These calculated values have been blurred a little, so none is exact

With approximate HSE06, we obtain for In_i with charge +3 in wurtzite GaN (remark: In r2SCAN a form with the displaced host atom further from the guest, or the host further rearranged, lies up to 0.3 eV below the lowest compact form) a rate-limiting migration barrier (within the (0 0 1) plane) of 1.12 eV.

Calculations on the -3 state of La_Al bound to a nearest-neighbour Al vacancy in α-Al2O3 with approximate r2SCAN (remark: The lowest form has the vacancy as far from the guest as the definition allows, so they may repel, and be kept together only by the definition) yield a hopping barrier for long-range diffusion (in all three dimensions) of 2.5 eV.

Calculations on Co on interstitial sites carrying total charge 0 in WS2 (P63/mmc) (bulk 2H, unpaired electrons: 1) with approximate r2SCAN yield a migration barrier (within the (0 0 1) plane) of 0.74 eV.

Calculations on the W_Hf-V_Hf pair in charge state -2 in HfO2 (Pca21) (polar orthorhombic) with approximate r2SCAN yield a diffusion barrier (along [1 0 0]) of 2.92 eV.

Calculations on S_Se with a neighbouring V_Se, q = +2 in ZnSe (zinc-blende) with approximate r2SCAN yield a kinetic barrier to long-range diffusion (in all three dimensions) of 1.28 eV.

Calculations on the In interstitial in the +1 charge state in monoclinic ZrO2 with approximate r2SCAN yield a hopping barrier for long-range diffusion (within the (1 0 0) plane) of 2.02 eV.

With approximate HSE06, we obtain for diffusing S interstitials carrying total charge -2 in ZrSiO4 (I41/amd) (zircon-type) (remark: In r2SCAN a form with the displaced host atom further from the guest, or the host further rearranged, lies up to 0.7 eV below the lowest compact form) a migration barrier (along [0 0 1]) of 0.95 eV.

Calculations on Pd migration by the interstitial mechanism in TiO2 (I41/amd) (anatase, charge +2) with approximate r2SCAN yield a migration barrier (in all three dimensions) of 1.51 eV.

Calculations on Na atom at an interstitial site with charge +1 in β-Ga2O3 with approximate r2SCAN yield a long-range migration barrier (along [0 1 0]) of 0.4 eV.

With approximate r2SCAN, we obtain for interstitial Ge atoms in the +4 charge state in bixbyite Sc2O3 a migration barrier (in all three dimensions) of 1.49 eV.

With approximate r2SCAN, we obtain for B on interstitial sites carrying total charge +3 in La2O3 (hexagonal) (remark: The lowest form's or the saddle's largest moves, in the smaller cell and then in HSE06, add up to over 0.8 Å, so HSE06's value is less sure) a rate-limiting migration barrier (within the (0 0 1) plane) of 0.99 eV.

Calculations on Pt_int with charge 0 in GeO2 (α-quartz) with approximate r2SCAN yield a kinetic barrier to long-range diffusion (along [0 0 1]) of 0.89 eV.

Calculations on vacancy-assisted N on O sites (with V_O) with charge -1 in HfSiO4 (zircon-type) with approximate r2SCAN (remark: At the highest saddle the closed shell isn't the lowest electronic state) yield an energy barrier for diffusion (excluding formation) (along [0 1 0]) of 4.5 eV.

Calculations on interstitial B atoms carrying total charge +3 in BeO (wurtzite) with approximate r2SCAN (remark: r2SCAN's barrier changed by +0.32 eV from the smaller supercell to the larger, so it may not be converged in the cell's size) yield a migration energy (in all three dimensions) of 1.91 eV.

Calculations on Ga_int^+1 in orthorhombic YF3 with approximate r2SCAN yield a rate-limiting migration barrier (along [0 1 0]) of 0 eV.

Calculations on vacancy-mediated Ge_Ta (V_Ta partner) in Ta (bcc) with approximate r2SCAN yield a kinetic barrier to long-range diffusion (in all three dimensions) of 0.43 eV.

Calculations on diffusing Co interstitials in the 0 charge state in SiGe, ordered as zinc blende (the real alloy is random) (unpaired electrons: 1) with approximate r2SCAN (remark: The lowest form's or the saddle's largest moves, in the smaller cell and then in HSE06, add up to over 0.8 Å, so HSE06's value is less sure; In HSE06 the form with 3 unpaired electrons is 0.11 eV lower, and its own barrier is 0.89 eV) yield a migration energy (in all three dimensions) of 0.07 eV.

Calculations on mobile interstitial He in the 0 charge state in germanium with approximate HSE06 yield a hopping barrier for long-range diffusion (in all three dimensions) of 0.29 eV.